Ti$_{8}$In$_{6}$Ge$_{3}$Te$_{3}$Rh$_{4}$ (Amm2) / ML-DFT (r2SCAN) / shear modulus G 46.5 GPa
Hg$_{2}$Ra$_{9}$Se$_{9}$ (I4/mmm) / ML-r2SCAN+rVV10 / shear modulus G 18.0 GPa
Cd6Hg3Te2S3O4 (P3m1) / ML-r2SCAN+rVV10 / shear modulus G 12.9 GPa
Cr4IClO15 (R3m) / ML-r2SCAN+rVV10 / shear modulus G 15.5 GPa
GeTh$_{3}$O$_{6}$ (R3) / ML-DFT (r2SCAN) / shear modulus G 45.3 GPa
CrRb$_{2}$F$_{6}$ (I4/mmm) / ML-DFT (r2SCAN) / shear modulus G 9.1 GPa
Al2 Bi1 Y5 (I4/mcm) / ML-DFT (PBEsol) / shear modulus G 30.2 GPa
Al$_{9}$Mg$_{14}$YCa$_{2}$ (P$\bar{3}$m1) / ML-DFT (r2SCAN) / shear modulus G 32.1 GPa
Pd$_{2}$ZnY$_{8}$ (P31m) / ML-DFT (r2SCAN) / shear modulus G 20.5 GPa
ZrAg$_{2}$Mg (Fm$\bar{3}$m) / ML-DFT (r2SCAN) / shear modulus G 35.6 GPa
In$_{2}$PdCa (Cmcm) / ML-DFT (r2SCAN) / shear modulus G 28.8 GPa
CrBaSi$_{2}$Ge$_{2}$O$_{10}$ (P4/ncc) / ML-r2SCAN+U / shear modulus G 42.1 GPa